Machine-learning estimates (not first-principles results).

We ran ML-r2SCAN+rVV10 on amorphous Ba16Se32Te52 (remark: a learned potential made the glass) and found that its density is 5.37 g/cm³.
We ran ML-r²SCAN on a-N₂₆Ti₃₆Mg₂₁Cu₁₇ (remark: a learned potential made the glass) and found that its density is 4.43 g/cm³.
When amorphous Nb68Ca16Bi12Si4 oxide is calculated with ML-r2SCAN+rVV10 (remark: a learned potential made the glass), the density is 4.73 g/cm³.
We ran ML-r2SCAN+rVV10 on amorphous Hf95Si5 oxynitride with 79% N (remark: a learned potential made the glass) and found that its density is 10.07 g/cm³.
When a-As₃₂Sb₂₆In₁₄Te₂₈ is calculated with ML-r2SCAN+rVV10 (remark: a learned potential made the glass), the density is 5.81 g/cm³.
We ran ML-r2SCAN+rVV10 on amorphous Mg58In42 oxide (remark: a learned potential made the glass) and found that its density is 4.99 g/cm³.
When amorphous 55.7Al₂O₃–18.3B₂O₃–17.4SiO₂–8.7SrO (mol%) is calculated with ML-r2SCAN+rVV10 (remark: a learned potential made the glass), the density is 2.89 g/cm³.
We ran ML-r2SCAN+rVV10 on amorphous Si40Mg39Te21 oxide (remark: a learned potential made the glass) and found that its density is 3.52 g/cm³.